Neural-network predictions (not calculations):

With ML-HSE06, we obtain for the (110) face of NaCl-type LuN (from the bulk band edges) a valence band maximum below the vacuum level of 3.81 eV.

With ML-r2SCAN+rVV10, we obtain for Al(001) bonded to B-terminated aluminium diboride-structured NbB2(0001) (remark: this method failed a lab check) a work of separation of 2.80 J m⁻².